Surrogate-model predictions

{"compound": "SnO", "space_group": "P4/nmm", "system": "C interstitial [0], tetragonal", "method": "ML-predicted r2SCAN", "activation energy for migration [eV]": 1.23}
{"compound": "SnO2", "space_group": "P42/mnm", "system": "migration of interstitial Ga, rutile, charge +1", "method": "ML-predicted HSE06", "hopping barrier for long-range diffusion [eV]": 0.53}
{"compound": "ZnSe", "system": "C_Se–V_Se pair carrying total charge +2, zinc-blende", "method": "ML-estimated r2SCAN", "migration energy [eV]": 1.69}
{"compound": "LiTaO3", "space_group": "R3c", "system": "migration of interstitial Ga, rhombohedral, charge +3", "method": "ML-predicted r2SCAN", "long-range migration barrier [eV]": 2.03}
{"compound": "zinc-blende CdTe", "system": "interstitial vanadium diffusion, +2 charge state", "method": "ML-estimated HSE06", "migration barrier [eV]": 0.86}
{"compound": "Y3Al5O12", "system": "interstitially diffusing C [+4], garnet", "method": "ML-estimated HSE06", "migration barrier [eV]": 1.5}
{"compound": "ZnS", "space_group": "F-43m", "system": "vacancy-assisted Be on Zn sites (with V_Zn) in charge state -2, zinc-blende", "method": "surrogate HSE06", "migration enthalpy [eV]": 1.53}
{"compound": "zinc-blende ZnTe", "system": "As_i carrying total charge -1", "method": "surrogate r2SCAN", "migration enthalpy [eV]": 0.6}
{"compound": "GaN", "system": "Mo_int [+1], wurtzite", "method": "surrogate r2SCAN", "migration barrier [eV]": 1.77}
{"compound": "orthorhombic Si2N2O", "system": "Mn on interstitial sites [+2]", "method": "ML-predicted r2SCAN", "migration barrier [eV]": 0.5}
{"compound": "InGaAs2", "space_group": "P-4m2", "system": "migration of interstitial Nb, ordered zinc-blende, charge 0", "method": "ML-estimated r2SCAN", "rate-limiting migration barrier [eV]": 0.92}
{"compound": "SiC", "space_group": "P63mc", "system": "As interstitial, q = -1, 4H", "method": "ML-estimated r2SCAN", "diffusion barrier [eV]": 1.7}